Within ML-r²SCAN, SrZn2O3 (strontium zinc oxide) [Imm2, no. 44] is found to have a r2SCAN gap without the coupling of 1.75 eV.